{"compound": "KLi5Al3Bi3O12", "space_group": "P2", "method": "ML-HSE", "estimated band gap [eV]": 3.59}
{"compound": "melt-quenched amorphous ZrO2-Sc2O3-Al2O3 (molar ratio 76.5:13.6:9.9)", "method": "ML-r2SCAN+rVV10", "remark": "a learned potential made the glass", "density [g/cm³]": 4.88}
{"compound": "LiAl3C5N10", "space_group": "P3", "system": "(0001) surface, from the bulk band edges", "method": "ML-r²SCAN", "ionization potential [eV]": 5.77}
{"compound": "La5Pt2Ni5", "space_group": "C2/m", "method": "ML-r²SCAN", "plasma frequency [eV]": 2.65}
{"compound": "melt-quenched amorphous Te45Ge33Si22", "method": "ML-r2SCAN+D3", "remark": "a learned potential made the glass", "formation energy [eV/atom]": 0.08}
{"compound": "Li2SiO3(100) covered by Sb(0001)", "method": "ML-r2SCAN+rVV10 with HSE06 band edges", "electron barrier [eV]": 4.39}
{"compound": "CoAl5(BO3)6", "space_group": "P321", "method": "ML-r²SCAN", "bulk modulus [GPa]": 237}
{"compound": "WNi8", "space_group": "I4/mmm", "system": "(301) surface", "method": "ML-GGA-PBEsol", "work function [eV]": 5.24}
{"compound": "melt-quenched amorphous S53Ge28Se11Te8", "method": "ML-r2SCAN+D3", "remark": "a learned potential made the glass", "formation energy [eV/atom]": -0.20}
{"compound": "crystalline Ti3ScC4 on a ZrO2 substrate", "method": "ML-r²SCAN", "remark": "a learned potential made the glass", "unrelaxed work of separation [J/m²]": 4.31}
{"compound": "KScBr4", "space_group": "C2/c", "system": "(110) surface plane", "method": "ML-r2SCAN+rVV10", "surface energy [J/m²]": 0.17}
{"compound": "V5Ge2Co", "space_group": "I4/mcm", "method": "ML-r²SCAN", "shear modulus [GPa]": 102}
{"compound": "FeVO4", "space_group": "P21", "system": "neutral oxygen vacancy defect, O-rich growth conditions", "method": "ML-r2SCAN+U", "formation energy [eV]": 2.76}
{"compound": "amorphous Al46Hf46Co8 oxide", "method": "ML-r²SCAN", "remark": "a learned potential made the glass", "static dielectric constant": 14.1}
{"compound": "InMo7Se16", "space_group": "P-6m2", "method": "ML-vdW-DF3-opt2", "formation energy [eV per atom]": -0.58}
{"compound": "Mg4Zr3Mn3FeAu4", "space_group": "R-3m", "method": "ML-r²SCAN", "formation energy [eV per atom]": -0.36}
{"compound": "InFeAl2O6", "space_group": "C2/c", "system": "temperature: 300 K", "method": "ML-r²SCAN", "isotopically pure lattice thermal conductivity [W/(m K)]": 11.4}
{"compound": "Pb2P2Se6", "space_group": "P21/c", "method": "ML-HSE", "estimated band gap [eV]": 2.27}
{"compound": "K4MgZnP2", "space_group": "Cmcm", "system": "migration of the zinc vacancy, ion charge: 2, path: the easiest", "method": "ML-r2SCAN on a learned potential's paths", "migration barrier [eV]": 1.17}
{"compound": "melt-quenched amorphous B0.42Bi0.32Al0.26O0.88N0.41", "method": "ML-r2SCAN with HSE06's shift", "remark": "a learned potential made the glass; this method failed a lab check", "estimated Tauc gap [eV]": 3.27}
{"compound": "Na2BiAsS4", "space_group": "P1", "method": "ML-r2SCAN+rVV10", "mean electron effective mass [electron masses]": 0.46}
{"compound": "K2H21C18S2NO11", "space_group": "P21/c", "method": "ML-rev-vdW-DF2", "estimated band gap [eV]": 2.53}
{"compound": "FrSm(CO3)2", "space_group": "C2/c", "method": "ML-HSE", "remark": "4f levels left out", "estimated band gap [eV]": 5.96}
{"compound": "AlSb/InAlAs (In fraction 0.6875) heterojunction grown on InP(001)", "method": "ML-HSE06 + SOC", "remark": "this method failed a lab check", "electron barrier from the first layer into the second [eV]": -0.63}
{"compound": "Ca3AlN3", "space_group": "P21/c", "system": "substitutional lanthanum impurity at the calcium site, at the chemical potential limit most favorable to the defect", "method": "ML-r2SCAN with HSE06 band edges", "remark": "further charges may be stable", "formation energy with Fermi level in mid gap [eV]": 0.23}
{"compound": "Cs2ZrAs2", "space_group": "Ibam", "system": "(110) surface", "method": "an ML model of the study of adsorption in HSE06 (starting from r2SCAN's structures)", "adsorption energy of S by HSE06 [eV]": -0.81}
{"compound": "BaTmCuS3", "space_group": "P21/m", "system": "copper vacancy defect, at the chemical potential limit most favorable to the defect", "method": "ML-r2SCAN+rVV10 with HSE06 band edges", "remark": "further charges may be stable", "formation energy with Fermi level in mid gap [eV]": 0.09}
{"compound": "Li10Ba5Ge4SiO20", "space_group": "I-4", "method": "ML-HSE", "estimated band gap [eV]": 5.82}
{"compound": "AgCu2TaSe4", "space_group": "Pma2", "system": "tantalum-on-selenium antisite, at the chemical potential limit most favorable to the defect", "method": "ML-r2SCAN with HSE06 band edges", "remark": "further charges may be stable", "formation energy with Fermi level in mid gap [eV]": 5.56}
{"compound": "Sr18Li2YUTe19", "space_group": "Cm", "method": "ML-r2SCAN+rVV10", "formation energy [eV per atom]": -1.83}
{"compound": "V3Ir/c-BN(001) stack", "method": "ML-r²SCAN", "interface energy [J/m²]": 3.70}
{"compound": "TiTaAlO6", "space_group": "P-421m", "method": "ML-r²SCAN", "formation energy [eV per atom]": -3.24}